ML-HSE06 + SOC predicts that the AlP/Al₀.₅₆₂₅Ga₀.₄₃₇₅As₀.₆₂₅Sb₀.₃₇₅ heterojunction, strained to InP (001) has a predicted band gap E_g of Al₀.₅₆₂₅Ga₀.₄₃₇₅As₀.₆₂₅Sb₀.₃₇₅ of 1.5 eV.
ML-r²SCAN gives vanadyl arsenate [Pm, #6] an average volume per atom of 13 A^3/atom.
ML-r²SCAN predicts that Y2MgN [Cmcm] has an interband part of Im ε(ω) at a photon energy of 1.25 eV of 20.
ML-r²SCAN+rVV10 shifted to the HSE06 gap predicts that C₁₁H₁₁NO₄ [P1̄, #2] has a direct absorption onset at α = 10 μm⁻¹ of 3.6 eV.
ML-r²SCAN predicts that La2RhIr [Amm2] has an imaginary part of the dielectric function at 633 nm of 30.
ML-r²SCAN+U gives KCeFeWO₆ [R3m, #160] a density-of-states mass m_d* for holes of 18 m_e.
ML-r²SCAN gives Mg₂Zn₄GeSi₃ [P4̄m2, #115] an elastic stiffness constant C12 of 65 GPa.
ML-PBE0 gives LaTiF₇ (lanthanum titanium fluoride) [P2₁, #4] a mass density of 3.5 g/cm^3.
an ML model of an independent-particle absorption spectrum (r²SCAN, shifted to HSE06's gap) gives Cs₂RbAs₃Se₉ [P3, #143] a Δn(589 nm) of 0.19.
ML-r²SCAN predicts that Ca₃Y₇Mg₇Cu₁₁ intermetallic [P6₃/mcm, #193] has a total magnetic moment per atom of 0.00 μ_B/atom.
ML-r²SCAN+rVV10 gives C₆H₈Cl₂TlN₄ [P1̄, #2] a bulk modulus under hydrostatic loading of 14 GPa.
ML-r²SCAN gives Mg₂ZnSi₆WN₁₂ [Pm, #6] (temp. 300 K) a coherence contribution to lattice thermal conductivity in percent of 1.
ML-r²SCAN gives Ba2PtAuV4 [Amm2] an imaginary part of the dielectric function at 633 nm of 16.
ML-r²SCAN predicts that LaCoC2 [Amm2] has a lowest unscreened intraband plasma energy over electric-field directions of 1.2 eV.
ML-r²SCAN predicts that Al3ZnInReN7 [Pm] has a magnitude of d_h of 1.0 pC/N.
ML-r²SCAN gives CsNa3Li12Si4O16 [I4/m] a Debye-averaged speed of sound of 4.3 km/s.
ML-r²SCAN+rVV10 shifted to the HSE06 gap predicts that Cs₈Mg₄SiGe₃Se₁₆ [I4̄2m, #121] has a theoretical maximum power conversion efficiency of a 0.5 μm thick solar cell from direct absorption of 3 %.
ML-r²SCAN gives TiTaSn₄ intermetallic [I4/mcm, #140] a density of states at the Fermi level of 0.6 per eV per atom.
ML-r²SCAN+rVV10 and r²SCAN predicts that Pb₃O₂(SO₃) [Cmc2₁, #36] has a mean energy of the longitudinal polar phonons of 37 meV.
ML-r²SCAN gives Zr2V2GaO [Pnma] an interband part of Im ε(ω) at a photon energy of 3 eV of 16.
ML-r²SCAN+U predicts that NiW₃O₆ (nickel tungsten oxide) [Pa3̄, #205] has a total magnetic moment per atom of 0.00 μ_B/atom.
ML-r²SCAN gives Cu₂Pt₃B₂ (copper platinum boride) [C2/m, #12] an elastic stiffness constant C13 of 165 GPa.
ML-HSE06 gives GaSiS [R3̄m, #166] a birefringence of 0.26.
ML-r²SCAN+rVV10 predicts that US₂Br₂ [C2/m, #12] has a phonon contribution to the Helmholtz free energy (T = 200 K) of -1 meV atom⁻¹.
ML-r²SCAN predicts that Sr₇Ca₈Sc₂Au₂ intermetallic [P1̄, #2] has a hyperbolic bandwidth of 0.00 eV.
ML-r²SCAN shifted to the HSE06 gap predicts that Ag₄HgSi₂Te₇ [Cc, #9] has a theoretical maximum power conversion efficiency of a 0.5 μm thick solar cell from direct absorption of 29 %.
ML-r²SCAN+rVV10 gives amorphous Al54Si22B15Y9 oxynitride with 30% N (remark: a learned potential made the glass) a mean cationic coordination number ⟨CN⟩ of 4.3.
ML-r²SCAN+rVV10 and r²SCAN predicts that MgCdTe₂ (magnesium cadmium telluride) [I4̄c2, #120] has a maximum TSM electromechanical coupling k² of 1 %.
ML-r²SCAN predicts that Mg₂Ni₃In₂ intermetallic [R3m, #160] has an atomization energy per atom of 3.3 eV per atom.
ML-r²SCAN+U gives CuBe₄O₄F [P3̄m1, #164] a phonon band center of 549 1/cm.
ML-r²SCAN gives Mg₄Cu₄MnCd₃ intermetallic [P4̄3m, #215] a localised surface plasmon Q factor (−ε_1/ε_2) for 633 nm light of 1.5.
ML-r²SCAN gives Ba₄BiSb₃ (barium bismuth antimonide) [P4/mmm, #123] a wavelength of the reflectance dip of 515 nm.